ML-r²SCAN predicts that Ti14Co2SiMo2O38 [P-1, #2] (temperature: 300) has a mean κ_lat at 300 K with no phonon–isotope scattering (r2SCAN phonon BTE) of 3.6 W/m·K. ML-PBEsol+U gives AgMnAsO4 [Pnma, #62] an electronic contribution to the dielectric constant of 4.20.